A fitted model's guesses for real and hypothetical materials (not calculations):

ML-r²SCAN predicts that Sr2Mn2O4S (No. 62) has a predicted minimum direct energy gap of 1.9 eV.
ML-r²SCAN predicts that ZnCuPtO (No. 35) has a net magnetization of 0.01 T.
ML-HSE06 predicts that (NO)(SO3Hg) (No. 1) has a predicted minimum direct energy gap of 3.8 eV.
ML-r2SCAN+rVV10 predicts that Bi2CrSe (No. 166) has a real part of the dielectric function at 633 nm of 1.
ML-r2SCAN+rVV10 with HSE06 band edges predicts that P6/mmm SrPd5(0001) on R-3m CdCl2(0001) (remark: this method failed a lab check) has a Schottky barrier to the valence band of 4.6 eV.
ML-r²SCAN gives Ba4Sr4Ga4Ir3Pd19 (No. 166) an interconnect figure of merit ρλ of 36 ×10⁻¹⁶ Ω m².
ML-r²SCAN predicts that Er3Au3Sb4 (I-43d) (at 300 K) has a median phonon mean free path for heat conduction of 44 nm.
ML-r2SCAN and HSE06 predicts that Sr3ZnB4O10 (C2/m) has a centre of the most intense infrared absorption band of 1288 cm-1.
ML-r²SCAN gives Y5BeS6 (No. 162) an Im ε_inter at ħω = 0.75 eV of 27.
ML-r²SCAN gives SiMo6Se8 (No. 148) a total solar absorptance of an opaque surface of 59 %.
ML-r2SCAN with HSE06 band edges gives the V_Zn defect in ZnGeO3 (No. 15) (in the growth that favours it most) (remark: further charges may be stable) an E_form at the VBM (q = +1) of 3.6 eV.
ML-r2SCAN+U gives KMnCrF6 (No. 163) an ab-plane effective electron mass of 24 m0.